ML estimates for known or invented materials.

When Y4ZnAg3P3Pt9 (space group Cm) is calculated with ML-r2SCAN meta-GGA, the ρ(300 K) is 45.3 micro-ohm cm.
When Sc2MgCoC (space group P4/mmm) is calculated with ML-r2SCAN meta-GGA, the ρ(300 K) is 30.2 micro-ohm cm.
When KNaNbWO6 (space group C2/m) is calculated with ML-r2SCAN meta-GGA, the ρ(300 K) is 21.3 micro-ohm cm.
We ran ML-r2SCAN meta-GGA on BaScSi3 (space group I4mm) and found that its ρ(300 K) is 33.6 micro-ohm cm.
When Y3O2 (space group R-3c) is calculated with ML-r2SCAN meta-GGA, the ρ(300 K) is 111 micro-ohm cm.
We ran ML-r2SCAN meta-GGA on GaBiIr2Au3 (space group P4/mmm) and found that its ρ(300 K) is 23.5 micro-ohm cm.
When KMg5Sn2 (space group Immm) is calculated with ML-r2SCAN meta-GGA, the ρ(300 K) is 39.6 micro-ohm cm.
When Nb4Ir5Al (space group Pmm2) is calculated with ML-r2SCAN meta-GGA, the ρ(300 K) is 25.5 micro-ohm cm.
We ran ML-r2SCAN meta-GGA on Mg8Si3BRh12 (space group Pmm2) and found that its ρ(300 K) is 7.3 micro-ohm cm.
When Ca2Ir2Cu (space group Immm) is calculated with ML-PBEsol+SOC, the ρ(300 K) is 11.8 micro-ohm cm.
When Cs3Sr2Y4Pt9 (space group P4/mmm) is calculated with ML-r2SCAN meta-GGA, the ρ(300 K) is 18.5 micro-ohm cm.
We ran ML-r2SCAN meta-GGA on MnFe4C3 (space group Cmcm) and found that its ρ(300 K) is 57 micro-ohm cm.